Values estimated by a neural network (not first-principles results)

We ran ML-DD-RSH-CAM on substitutional nickel on the bismuth site in V<sub>3</sub>BiSr<sub>2</sub>O<sub>11</sub> (space group P-1) (remark: further charges may be stable) and found that its (0/1+) level relative to the valence band maximum is 0.81 eV. We ran ML-DD-RSH-CAM on substitutional fluorine on the selenium site in Cs<sub>2</sub>Se<sub>2</sub> (space group P-62m) (remark: further charges may be stable) and found that its (0/1+) level relative to the valence band maximum is 1.34 eV. When amorphous Al40Y33W27 oxynitride with 79% N is calculated with ML-r2SCAN+rVV10 (remark: a learned potential made the glass), the formation energy per atom is -1.73 eV per atom. When Gd<sub>2</sub>O<sub>3</sub>(110) [Ia-3] covered by NbTe<sub>2</sub>(10-1) [C2/m] is calculated with ML-r2SCAN+rVV10 with HSE06 band edges (remark: this method failed a lab check; 4f levels left out), the E<sub>c</sub> − E<sub>F</sub> at the interface is 3.01 eV. We ran ML-DFT-r2SCAN on amorphous Fe60Al40 oxynitride with 24% N (remark: a learned potential made the glass) and found that its static dielectric constant ε<sub>0</sub> is 12.9. When the (112) surface plane of GaInSb<sub>2</sub> (space group P-4m2) is calculated with ML-DFT-r2SCAN, the DFT-r2SCAN NH<sub>3</sub> adsorption energy is -0.87 eV. When Si(001) contacted by NbIr, with interfacial Ge is calculated with ML-DFT-r2SCAN, the interfacial energy is 0.44 J/m2. When SiGe(110) contacted by TaAl<sub>3</sub> is calculated with ML-DFT-r2SCAN, the interfacial energy is 1.25 J/m2. We ran ML-r2SCAN+rVV10 on the (001) surface plane of CrS<sub>2</sub>H (space group Pnma) (from the bulk band edges) and found that its E<sub>vac</sub> − E<sub>VBM</sub> is 5.85 eV. We ran ML-DFT-r2SCAN on YZnGe4 (space group F-43m) and found that its Drude plasma energy ħΩ_p is 4.83 eV. We ran ML-DFT-r2SCAN on La3Al5S12 (space group Ia-3d) and found that its ΔE<sub>f</sub> is -1.76 eV per atom. We ran ML-DFT-PBEsol on the (201) surface of V2MnB2 (space group P4/mbm) and found that its work function Φ is 4.81 eV.